Estimated by a model fitted to DFT

{"compound": "4H-silicon carbide", "system": "diffusion of interstitial Fe, q = +3", "method": "ML-predicted hybrid DFT (HSE06)", "migration barrier [eV]": 2.85}
{"compound": "α-alumina", "space_group": "R-3c", "system": "Ti–F complex (Ti(Al)–F(i))", "method": "ML-estimated hybrid DFT (HSE06)", "remark": "shallow levels aren't counted", "transition level above valence band (+2/+1) [eV]": 0.21}
{"compound": "monoclinic HfO2", "space_group": "P21/c", "system": "As on Hf's site next to Lu on Hf's site", "method": "estimated hybrid DFT (HSE06)", "binding energy (positive if they attract) (between neutral defects) [eV]": 3.46}
{"compound": "wurtzite GaN", "space_group": "P63mc", "system": "C on Ga's site next to K on Ga's site", "method": "surrogate hybrid DFT (HSE06)", "binding energy (positive if they attract) (C_Ga(+1) + K_Ga(-2) → C_Ga–K_Ga(-1)) [eV]": 1.95}